Estimated by a model fitted to DFT

compound  space group  system  functional  remark  result
zinc-blende GaP  F-43m  La in place of one Ga atom beside a Cl atom occupying a P site  ML-estimated HSE06  -  neutral binding energy 0.58 eV
wurtzite GaN  -  substitutional W on the Ga sublattice beside K replacing a Ga atom  ML-predicted HSE06  shallow levels aren't counted  transition level for +1/0 relative to the VBM 1.83 eV
monoclinic ZrO2  P21/c  nearest-neighbour pair of Li on the Zr sublattice and I at a site normally held by O  ML-HSE06  -  binding energy of the complex formed via I_O(+1) + Li_Zr(-3) → I_O–Li_Zr(-2) 2.28 eV
rock-salt MgO  -  Ti substituting Mg and migrating via a Mg vacancy in charge state -2  estimated r2SCAN  -  activation energy for migration 2.44 eV